Take the ML-estimated polycrystalline bulk modulus of Mo5AlB2 to be 307 gigapascals.

Take the ML-estimated second-order elastic constant C12 of Co0.74Fe0.26Sn to be 87 GPa.

Take the ML-estimated lattice constant a of Ca1.96Pb0.04S2O9 (P31) to be 8.95 Å.

Take the ML-estimated polycrystalline bulk modulus of Rb3.16Na0.84Al4Si19 to be 122 gigapascals.

Take the ML-estimated highest Raman-active frequency of Ce0.91Nd0.09O1.9 to be 520 cm⁻¹.

Take the ML-estimated phonon thermal conductivity of Zn2SiSe4 to be 1.3 W m⁻¹ K⁻¹.

Take the ML-estimated bandgap of K2Cr1.25Mo0.75O7 to be 2.49 electron-volts.

Take the ML-estimated average atomic volume of Gd2Te5O13 to be 14.4 Å³ per atom.